orthorhombic AlTaO$_4$ (space group #60), Va$_\text{Al}$ migration, ion charge: 3, path: the easiest; ML-HSE06 on a learned potential's paths; migration energy ΔE$_m$ 1.82 eV
tetragonal K$_2$CrBr$_4$ (space group #123); ML-r2SCAN+U+rVV10; shear modulus of elasticity 9.3 GPa
orthorhombic Sb$_2$Se$_3$ (101)/rhombohedral RbLaSe$_2$ (10-14), fit 2; ML-r2SCAN+rVV10 (remark: this method failed a lab check); ideal work of separation 0.34 J/m2
(110) tetragonal Mn$_2$Fe$_2$Si$_3$C surface (space group #115); ML-DFT (r2SCAN); surface energy σ 1.68 J/m2
orthorhombic CaTe$_3$O$_9$ (space group #62); ML-hybrid DFT (HSE06); formation enthalpy -1.24 eV per atom
Sb (0001)/ZrO$_2$ (210) (polar orthorhombic hafnia structure); ML-r2SCAN+rVV10 (remark: this method failed a lab check); ideal work of separation 0.47 J/m2
YCuO3 (space group Pnma), neutral O vacancy, O-rich; ML-r2SCAN+U; E$_f$ 1.61 eV
amorphous Ge71Ti16Te7La6 oxide; ML-r2SCAN with HSE06's shift (remark: a learned potential made the glass; this method failed a lab check); estimated optical gap E$_{opt}$ from Tauc extrapolation 4.58 eV
monoclinic La$_2$AgIn$_3$ (space group #8); ML-DFT (r2SCAN); estimated band gap 0.00 eV
trigonal La$_2$O$_2$Se (space group #164), temperature: 300; ML-r2SCAN+rVV10; mean κ$_{lat}$ at 300 K with no phonon–isotope scattering (r2SCAN phonon BTE) 11.4 W/(m K)
tetragonal Ge$_{10}$H$_{15}$NO$_3$ (space group #139); ML-hybrid DFT (HSE06); estimated band gap 2.81 eV
CaFe2As2 (space group P-3m1), (0001) surface; ML-DFT (r2SCAN); surface energy σ 0.89 J/m2
CuPd (110)/ZnF$_2$ (100) (rutile type); ML-r2SCAN+rVV10 with HSE06 band edges; n-type SBH 1.66 eV
rhombohedral Li$_2$Ca$_2$MgSn$_2$Te$_6$ (space group #166), hydrogen in an interstitial position; an ML model of the study of a defect (r2SCAN+rVV10, against HSE06's band edges) (remark: further charges may be stable); defect formation energy at mid-gap under the most favorable growth conditions 1.42 eV
Cu, dilute Ga impurity; ML-DFT (r2SCAN); heat of solution with respect to the pure elemental solute -0.45 eV
Sc$_5$Si$_3$/Si (110) stack; ML-r2SCAN with HSE06 band edges (remark: this method failed a lab check); n-type SBH 0.26 eV
AgZnSbS4 (space group Pna21); ML-TASK; estimated band gap 1.93 eV
(105) tetragonal CaTi$_5$ZnGa$_5$ surface (space group #139); ML-DFT (r2SCAN); DFT-r2SCAN adsorption energy of atomic hydrogen -1.12 eV
Er$_5$Si$_3$/Si (001) stack; ML-r2SCAN with HSE06 band edges (remark: this method failed a lab check; 4f levels left out); n-type SBH 0.20 eV
(011) triclinic Cu$_3$(PO$_4$)$_2$ surface (space group #2); an ML model of the study of adsorption in HSE06 (starting from r2SCAN's structures); DFT-HSE06 adsorption energy of atomic hydrogen -0.66 eV
crystalline Os–SiO$_2$ interface; ML-DFT (r2SCAN) (remark: a learned potential made the glass; this method failed a lab check); metal gate effective work function 4.81 eV
cubic Ce$_4$S$_3$ (space group #220); ML-r2SCAN+rVV10; estimated band gap 0.00 eV
trigonal SnSbTeSeI (space group #150); ML-r2SCAN+rVV10; average electron effective mass 0.254 m0